Properties predicted by machine learning for known or invented materials (not first-principles results)

compound & symmetry & functional & integrated IR intensity (strongest peak) [km/mol] \\
\hline
orthorhombic CaMnSnO4 & Pmc2_1 & ML-r2SCAN+U and PBEsol+U & 826 \\
orthorhombic SrB5Se7F3 & Cmc2_1 & ML-r²SCAN & 1406 \\
monoclinic Na3BAs2 & C2/c & ML-r2SCAN+rVV10 and r2SCAN & 935 \\
hexagonal Ba3InRu2O9 & P6_3/mmc & ML-r2SCAN+U and PBEsol+U & 4123 \\
triclinic Ba2LaRuO6 & P-1 & ML-r2SCAN and HSE06 & 2376 \\
monoclinic Ca2Zr3O8 & C2/m & ML-r²SCAN & 2817 \\
triclinic rubidium dititanate (Rb2Ti2O5) & P1 & ML-r2SCAN+U and HSE06 & 1819 \\
monoclinic SrScF5 & C2/c & ML-r²SCAN & 547 \\
AuFeTeO6 & P42nm & ML-r2SCAN+U and HSE06 & 2261 \\
hexagonal LiSr2CuAs2 & P-6m2 & ML-r2SCAN+rVV10 and r2SCAN & 559 \\
orthorhombic ZnInGaTeS3 & P2_12_12_1 & ML-r2SCAN+rVV10 and r2SCAN & 387 \\
tetragonal CZSiS (Cu2ZnSiS4) & I-42m & ML-r²SCAN & 1012 \\
tetragonal K4Li2Be3Sb4 & I-4 & ML-r2SCAN+rVV10 and HSE06 & 1248 \\
monoclinic LiNbV8NiO13 & C2/c & ML-r2SCAN+U and HSE06 & 3039 \\
monoclinic K3Cu3Nb2S8 & C2 & ML-r2SCAN+rVV10 and r2SCAN & 590 \\
hexagonal ScInSeS & P-6m2 & ML-r2SCAN+rVV10 and r2SCAN & 1394 \\
rhombohedral Ba4Si3GeB8S24 & R-3 & ML-r²SCAN & 3733 \\
rhombohedral ScCrN3 & R-3 & ML-r²SCAN & 5107 \\
orthorhombic CsLaMnS3 & Cmcm & ML-r2SCAN+rVV10 and r2SCAN & 670 \\
monoclinic Ni2UO2(PO4)2 & C2/m & ML-r²SCAN & 2740 \\
monoclinic AuGa3N4 & Cm & ML-r²SCAN & 2083 \\
triclinic HPrO2 & P1 & ML-r²SCAN & 598 \\
tetragonal In3AlP4 & I-42m & ML-r²SCAN & 1369 \\
monoclinic Ba2Cu(GdO3)2 & C2/m & ML-r2SCAN and HSE06 & 1611 \\